# Properties predicted by machine learning for real and hypothetical materials (not simulated directly)

Compound  Symmetry  Case  Method  Result
La12Sc2ZnGa15  Pmmm  -  ML-r2SCAN  Im(ε) at 633 nm 26.5
PdIn₂  P4/mmm  neutral palladium vacancy defect (v(Pd)), palladium-rich environment  ML-r2SCAN  formation energy before relaxation 1.66 eV